Estimates, from a fitted model

# ML-estimated band gap [electron volts]; ML-estimated highest phonon frequency [cm⁻¹]; ML-estimated formation enthalpy [eV/atom]; ML-estimated atomic volume [Å³ per atom]
Gd2SiO7C is 6.5 1371 -3.1 11.72
Mo0.97Ir0.03Se2 is 1.4 353 -0.78 20.1
In4Ba5Se4S7 is 2.5 346 -1.6 29.1
Si0.06P0.94 (No. 227) is 1.4 650 -0.07 21.4
Ag9NaTe5 is 0.48 186 -0.20 24.0
KSe2Br6 is 2.2 251 -0.60 32.4
Cd0.94Ba0.06Ga2Se4 is 2.5 262 -0.78 25.7
Co0.03Ni0.97Cl2 is 3.4 359 -1.1 20.4
SrAsSe3 is 1.7 275 -1.0 27.3
K0.33Na0.67AsSe2 is 1.9 277 -0.62 27.3
YCo0.5Ni0.5O3 is 1.0 621 -2.6 10.75
KPBr2O8 is 4.7 983 -0.75 15.50
Sn2NaSbS6 is 1.8 357 -0.59 23.8
Re2.85Zr0.15Se4Cl is 1.4 361 -0.57 23.1
Cd0.2In2.4Ag0.4O0.6Te3.4 is 0.8 401 -0.53 31.0
Al2MnCaTe5 is 1.6 339 -0.8 30.3
SnSr3O6 is 4.0 684 -2.7 14.74
S0.03Te0.97 is 0.40 184 -0.02 33.8
Ti2Cs2S5 is 1.4 474 -1.6 28.0
Tl2S9Se3 is 2.0 460 -0.10 25.4
Cu0.7Ag0.3In5S8 (No. 227) is 1.4 357 -0.69 22.2
TaNdSe4 is 0.8 250 -1.4 24.8
Sr3P10N16 is 4.5 1222 -0.9 12.31
SnNF is 2.6 753 -1.1 13.29
NiKI3 is 1.5 218 -0.8 34.1
Ag18P4Se15Cl6 is 2.3 439 -0.30 23.2
CaBe2Sb2 is 0.69 452 -0.43 21.7
In2Cs3AsSe11 is 1.8 301 -0.69 32.9
Li0.2AlAg0.8Se2 is 2.7 404 -0.8 23.7
Bi2S0.8Se2.2 is 0.41 213 -0.30 27.6
BaGa1.94Al0.06SnSe6 is 2.1 313 -1.0 27.9
Ba3P3FO10 is 7.2 1127 -3.2 15.80